Machine-learning estimates for possibly hypothetical materials (not first-principles results).

We ran ML-r²SCAN on Au9Mg6SmSr [P6/mmm, No. 191] and found that its ρ(300 K) is 18.5 μΩ-cm.

When Hf2LaC3 [P-3m1, No. 164] is calculated with ML-r²SCAN, the ρ(300 K) is 26.4 μΩ-cm.

We ran ML-r²SCAN on Fe10InAl6Ti [I4_1/amd, No. 141] and found that its ρ(300 K) is 58 μΩ-cm.

We ran ML-r²SCAN on ZrTi2C3 [P-3m1] and found that its ρ(300 K) is 14.3 μΩ-cm.